These calculated values have been blurred a little, so none is exact.

Approximate r2SCAN (VASP, relaxed) puts the segregation energy from the bulk for gallium replacing silicon at site 1 (surrounded by 1 Ge and 3 Si) in atomic layer 1 of sample 3 of an amorphous Ti₀.₃₃(Si,Ge)0.67 contact on Si₀.₅Ge₀.₅ at about -0.1 eV.
When migration of the S_{N}–V_{N} pair in orthorhombic Si₂N₂O (No. 36, q = +2) (remark: At the highest saddle the closed shell isn't the lowest electronic state) is treated with approximate HSE06, the top of the highest hop in which the guest moves is 4.52 eV.
For Bi in place of Ge or Si at the interface of Si0.5Ge0.5 on Si(111) (1.95×10¹⁴ per cm²) (remark: the alloy is an ordered stand-in), the segregation energy (from the interior of Si0.5Ge0.5) expected from approximate r²SCAN is about 0.0 eV.
Our approximate r2SCAN (VASP, unrelaxed, k points: 4, spin orbit: False) estimate of the shift of the electron barrier for B_Si at the a-Hf₀.₅₀Si₀.₅₀/Si contact (sample 3, plane 1, site 2, neighbours: 3 Hf, 3 Si) is about 0.22 eV.
As for the junction between β-AlGaO₃ and β-In₀.₅Al₀.₅GaO₃, (010) orientation, at the in-plane lattice constant of β-Ga₂O₃ (remark: this method failed a lab check: barrier for holes), the hole barrier from the first layer into the second with approximate dielectric-dependent hybrid + spin-orbit coupling comes out at -0.10 eV.
The approximate HSE06 data give the transition level below conduction band (0/-1) for P on Si's site next to Si on Hf's site in HfSiO4 (I41/amd) as about 2.52 eV.
In the approximate r2SCAN+rVV10 with HSE06 band edges description of 1L-CF/1L-Bi₂Se₃, the electron barrier from the lower sheet into the upper is about 1.44 eV.
Approximate HSE06 | the hafnium-carbon pair (Hf_{Zr}–C_{O}) in monoclinic ZrO₂ (No. 14) | metastable transition level below conduction band (+2/+1) | about 2.75 eV
With exchange and correlation described by approximate HSE06, the binding energy (positive if they attract) (between neutral defects) for the phosphorus-phosphorus pair (P_{In}–P_{In}) in InP is 0.5 eV.
The predicted binding energy (positive if they attract) (between neutral defects) for S on O's site next to interstitial F in α-quartz SiO2 (P3221) (remark: F_i can rearrange into a lower defect), using approximate HSE06, is 2.32 eV.
The approximate r2SCAN (VASP, relaxed) segregation energy from the bulk for a-Ti₀.₅₀Si₀.₅₀/Si contact sample 4 with interstitial B in the film (site 2, neighbors: 1 Ti, 2 Si) is -0.71 eV.
As for Mg in place of Ge or Si at the interface of Si0.75Ge0.25 on Si(110) (1.19×10¹⁴ per cm²) (remark: another sort of site lies lower; the alloy is an ordered stand-in), the partition energy (inside Si0.75Ge0.25 less inside Si) with approximate HSE06 comes out at about -0.31 eV.
Density functional theory with approximate r2SCAN with HSE06 band edges puts the hole barrier for ScPd₂Ga on Ga₂AsP(001) (remark: this method failed its lab check) at 1.4 eV.
The electron barrier from the lower sheet into the upper obtained with approximate r2SCAN+rVV10 with HSE06 band edges for 1L-PbI₂/1L-GaSe is about -0.53 eV.
Question: For the vacancy-hafnium pair (V_{O}–Hf_{Al}) in rhombohedral LaAlO₃ (No. 167), what is the transition level above valence band (0/-1) in approximate PBE0? Answer: 5.84 eV.
For Cd0.6875Mg0.3125S0.5Se0.5/ZnSe0.3125Te0.6875 on InP(001), the electron barrier from the first layer into the second at the approximate HSE06 + spin-orbit coupling level of theory is about 0.7 eV.
